Estimates, from a fitted model

Each compound, then its ML-estimated linear thermal expansion coefficient [×10⁻⁶ K⁻¹]
GdAlSbAs = 9
V₂CS₂ = 11
Rb₂Cd₅Ag₃Sb₅ = 26
EuIr₂O₅ = 6.3
Mn₀.₉₇Mg₀.₀₂Ba₀.₀₁Si₀.₉₉Te₀.₀₁O₃ = 9
Rb₂CuHgAs₄O₁₃ = 13
Be₃Nb₂S₈ = 14
Mn₀.₂Fe₀.₈ = 12
Pb0.2Cd0.8Te = 11
BaSm₂NiO₄.₇₅S₀.₂₅ = 12
Li₄N = 27
KDy(WO₄)₂ = 10
KEr(WO4)2 = 10
TiPbS₄ = 14
Sm₀.₃₂La₃.₆₈Ni₃O₉.₇₈ = 13
Te₂CS = 25